Calculated results with some random noise added

- HZO (HfZrO4) (#7), magnesium–yttrium defect pair (Mg_Hf–Y_Zr), compositionally ordered alloy: approximate HSE06 (remark: the host may rearrange around Mg_Hf(0)) pair binding energy (energy released on pairing) for (Mg_Hf–Y_Zr)⁻¹ formed from Mg_Hf⁰ + Y_Zr⁻¹ 0.86 eV
- zinc-blende GaAs (F-43m), Cu on Ga's site next to Te on As's site: approximate HSE06 pair binding energy (energy released on pairing) for (Cu_Ga–Te_As)⁰ formed from Cu_Ga⁻¹ + Te_As⁺¹ 0.27 eV
- niobium (Nb), vacancy-mediated aluminum diffusion on the niobium sublattice: approximate r²SCAN 3D migration barrier 0.71 eV
- aluminum nitride (AlN), hafnium–yttrium defect pair (Hf_Al–Y_Al): approximate HSE06 acceptor level (0/-1) above Ev 5.77 eV
- monoclinic HfO2 (P21/c), In on Hf's site next to Mg on Hf's site: approximate HSE06 (remark: the host may rearrange around In_Hf–Mg_Hf(0)) pair binding energy (energy released on pairing) for neutral defects 1.39 eV
- cubic Y2O3 (Ia-3), Si on Y's site: approximate HSE06 (remark: some electrons of Si_Y(-2) may be the host's own) double acceptor level (-1/-2) above Ev 5.6 eV
- zincblende SiGe, antimony–oxygen defect pair (Sb_Si–O_i), compositionally ordered alloy: approximate HSE06 pair binding energy (energy released on pairing) for (Sb_Si–O_i)⁺¹ formed from Sb_Si⁺¹ + O_i⁰ -0.11 eV
- 4H-silicon carbide, boron–beryllium defect pair (B_C–Be_Si): approximate HSE06 (remark: B_C–Be_Si can rearrange into a lower defect) double acceptor level (-1/-2) above Ev 2.28 eV
- hafnium silicate (HfSiO4) (#141), titanium–vacancy defect pair (Ti_Hf–Va_Hf): approximate HSE06 pair binding energy (energy released on pairing) for neutral defects 0.92 eV
- silicon (Si), diffusion of interstitial germanium, q = 0: approximate r²SCAN 3D migration barrier 0.67 eV
- BN (F-43m), Pt migration by the interstitial mechanism, zinc-blende, charge 0: approximate HSE06 3D migration barrier 3.63 eV
- gallium nitride (GaN), manganese–vacancy defect pair (Mn_Ga–Va_N): approximate HSE06 double donor level (+2/+1) below Ec 2.72 eV
- aluminum arsenide (AlAs), carbon–vacancy defect pair (C_As–Va_As): approximate HSE06 transition level (+2/0) above Ev 0.58 eV
- alpha-Al2O3 (R-3c), Ca on Al's site next to a vacancy of O: approximate HSE06 pair binding energy (energy released on pairing) for (Ca_Al–Va_O)⁻¹ formed from Ca_Al⁻¹ + Va_O⁰ 0.81 eV
- zinc-blende CdTe (F-43m), Ag on Cd's site next to P on Te's site: approximate HSE06 (remark: the host may rearrange around Ag_Cd–P_Te(0)) transition level (+2/0) above Ev 0.24 eV
- wurtzite BeO (P63mc), vacancy of Be next to a vacancy of O: approximate HSE06 pair binding energy (energy released on pairing) for (Va_Be–Va_O)⁰ formed from Va_Be⁻² + Va_O⁺² 3.42 eV
- baddeleyite (zirconia), chlorine–tantalum defect pair (Cl_O–Ta_Zr): approximate HSE06 pair binding energy (energy released on pairing) for (Cl_O–Ta_Zr)⁺¹ formed from Cl_O⁺¹ + Ta_Zr⁰ 0.21 eV
- zinc telluride (ZnTe), phosphorus–vacancy defect pair (P_Te–Va_Zn): approximate HSE06 (remark: P_Te–v_Zn can rearrange into a lower defect) pair binding energy (energy released on pairing) for neutral defects 0.55 eV
- α-quartz silica (#154), germanium–sulfur defect pair (Ge_Si–S_O): approximate HSE06 (remark: the host may rearrange around Ge_Si–S_O(-2)) pair binding energy (energy released on pairing) for (Ge_Si–S_O)⁻² formed from Ge_Si⁻¹ + S_O⁰ + e⁻ 1.83 eV
- tetragonal tin monoxide, gallium–vacancy defect pair (Ga_Sn–Va_O): approximate HSE06 pair binding energy (energy released on pairing) for n-type limit, EF = Ec 0.33 eV
- β-silicon nitride, aluminum substituting for silicon (Al_Si): approximate HSE06 acceptor level (0/-1) above Ev 0.69 eV
- tantalum nitride (TaN) (#187), vacancy-mediated titanium diffusion on the tantalum sublattice, WC-type: approximate r²SCAN energy barrier for migration within the (0 0 1) plane 4.24 eV
- bixbyite In2O3 (Ia-3), C on O's site next to Zn on In's site: approximate HSE06 pair binding energy (energy released on pairing) for neutral defects 3.78 eV
- germanium dioxide (GeO2) (#152), diffusion of interstitial aluminum, α-quartz, q = +1: approximate HSE06 3D migration barrier 3.04 eV